Estimated by a model fitted to DFT

polar orthorhombic hafnium(IV) oxide, interstitial Co (Co_i) diffusion, charge state -1 / surrogate HSE06 / migration barrier: 1.03 eV
ZnO (zinc monoxide), Zn vacancy adjacent to a Re atom occupying a Zn lattice site / ML-HSE06 (remark: shallow levels aren't counted) / ε(+/0) − E_v: 2.07 eV
GaN (gallium mononitride), Mn at an interstitial site adjacent to a Sc atom occupying a Ga lattice site / ML-predicted HSE06 / pairing energy ((Sc_Ga-Mn_i)^{+} formed from Sc_Ga^{0} + Mn_i^{+}, isolated defects minus complex): 0.33 eV
zinc-blende ZnS, vacancy-mediated Ge diffusion on the Zn sublattice, charge state -2 / ML-predicted HSE06 / migration barrier: 1.66 eV
beta-trisilicon tetranitride, Si vacancy adjacent to a S atom occupying a N lattice site / ML-estimated HSE06 / pairing energy (n-type limit, E_F = E_c, isolated defects minus complex): 1.91 eV
alpha-quartz silicon(IV) oxide, Zr atom occupying a Si lattice site adjacent to a Nb atom occupying a Si lattice site / ML-predicted HSE06 / pairing energy ((Nb_Si-Zr_Si)^{-} formed from Nb_Si^{-} + Zr_Si^{0}, isolated defects minus complex): 0.62 eV
Si (elemental silicon), Cl at an interstitial site adjacent to a substitutional Zn impurity / surrogate HSE06 / pairing energy ((Zn_Si-Cl_i)^{0} formed from Zn_Si^{-} + Cl_i^{+}, isolated defects minus complex): 1.36 eV
bixbyite diindium trioxide, Na at an interstitial site adjacent to a Te atom occupying an O lattice site / ML-predicted HSE06 (remark: shallow levels aren't counted) / ε(3+/+) − E_v: 1.01 eV
4H-carborundum (P6_3mc), Cl atom occupying a C lattice site adjacent to an Au atom occupying a C lattice site / surrogate HSE06 / pairing energy ((Au_C-Cl_C)^{2+} formed from Au_C^{-} + Cl_C^{3+}, isolated defects minus complex): 1.82 eV
HfZrO4 (Pc), N on O's site next to interstitial O, an ordered alloy / ML-HSE06 / pairing energy ((N_O-O_i)^{2+} formed from N_O^{2+} + O_i^{0}, isolated defects minus complex): 2.3 eV
tetragonal tin(II) oxide, Mg atom occupying a Sn lattice site adjacent to a Be atom occupying a Sn lattice site / ML-HSE06 / pairing energy ((Be_Sn-Mg_Sn)^{2-} formed from Be_Sn^{0} + Mg_Sn^{2-}, isolated defects minus complex): 0.23 eV
AlAs (aluminium arsenide), vacancy-mediated Ga diffusion on the As sublattice, charge state +3 / ML-predicted HSE06 / migration barrier: 2.28 eV
InGaZnO4 (indium gallium zinc oxide) (P2/m), W atom occupying a Ga lattice site adjacent to a Lu atom occupying a Zn lattice site, modeled as an ordered alloy / ML-predicted HSE06 / pairing energy (neutral defects, isolated defects minus complex): -0.2 eV
beta-gallium sesquioxide, Ta atom occupying a Ga lattice site adjacent to a F atom occupying an O lattice site / ML-predicted HSE06 / pairing energy ((F_O-Ta_Ga)^{3+} formed from F_O^{+} + Ta_Ga^{2+}, isolated defects minus complex): -1.01 eV
theta-aluminum(III) oxide (C2/m), Ni at an interstitial site adjacent to a Cl atom occupying an O lattice site / surrogate HSE06 (remark: shallow levels aren't counted) / E_c − ε(2+/+): 3.61 eV
MgO (magnesium monoxide), Li atom occupying a Mg lattice site adjacent to a Cd atom occupying a Mg lattice site / ML-HSE06 / pairing energy (E_F = E_v + E_g/2, isolated defects minus complex): 0.07 eV
ZnTe (F-43m), Cr migration by the interstitial mechanism, zinc-blende, charge +1 / estimated HSE06 / migration barrier: 0.54 eV
wurtzite beryllium monoxide (P6_3mc), Cu at an interstitial site adjacent to Cr at an interstitial site / ML-HSE06 (remark: shallow levels aren't counted) / ε(4+/3+) − E_v: 1.9 eV
hafnon (hafnium(IV) silicate), Zn atom occupying a Si lattice site adjacent to a C atom occupying a Hf lattice site / ML-estimated HSE06 (remark: shallow levels aren't counted) / ε(3+/2+) − E_v: 0.11 eV
α-quartz germanium(IV) oxide, Li at an interstitial site adjacent to a Si atom occupying a Ge lattice site / estimated HSE06 / pairing energy (neutral defects, isolated defects minus complex): 0.06 eV
anatase titanium(IV) oxide, interstitial Ga (Ga_i) diffusion, charge state +1 / surrogate HSE06 / migration barrier: 0.97 eV
rhombohedral lanthanum aluminium oxide, interstitial Cr (Cr_i) diffusion, charge state +2 / surrogate r2SCAN / migration barrier: 1.72 eV
cubic diamond (carbon), Cu at an interstitial site adjacent to a substitutional Pd impurity / estimated HSE06 / pairing energy (neutral defects, isolated defects minus complex): 3.32 eV
bulk 2H-moly disulfide, interstitial Ni (Ni_i) diffusion, charge state +1 / surrogate r2SCAN / migration barrier: 0.68 eV
InP (indium monophosphide), Mg atom occupying an In lattice site adjacent to a B atom occupying an In lattice site / surrogate HSE06 / pairing energy ((B_In-Mg_In)^{-} formed from B_In^{0} + Mg_In^{-}, isolated defects minus complex): 0.02 eV
m-zirconium(IV) oxide, Ga atom occupying an O lattice site adjacent to a Ba atom occupying a Zr lattice site / ML-estimated HSE06 / pairing energy (E_F = E_v + E_g/2, isolated defects minus complex): 2.4 eV
h-BN (P63/mmc), Ba on B's site next to Be on B's site / ML-estimated HSE06 (remark: shallow levels aren't counted) / ε(−/2−) − E_v: 3.71 eV
Ge (germanium), vacancy-mediated Mg diffusion on the Ge sublattice, charge state -4 / ML-estimated HSE06 / migration barrier: 1.58 eV
α-calcium difluoride, vanadium at an interstitial site adjacent to Cr at an interstitial site / estimated HSE06 (remark: shallow levels aren't counted) / ε(0/−) − E_v: 8.61 eV
zinc-blende GaAs (F-43m), Y on Ga's site next to interstitial Fe / estimated HSE06 / pairing energy (n-type limit, E_F = E_c, isolated defects minus complex): 0.17 eV
cubic yttrium sesquioxide (Ia-3), Na at an interstitial site adjacent to a F atom occupying an O lattice site / surrogate HSE06 / pairing energy (neutral defects, isolated defects minus complex): 0.94 eV
rutile tin(IV) oxide (P4_2/mnm), N atom occupying an O lattice site adjacent to a Li atom occupying a Sn lattice site / surrogate HSE06 / pairing energy ((Li_Sn-N_O)^{3-} formed from Li_Sn^{3-} + N_O^{0}, isolated defects minus complex): -0.01 eV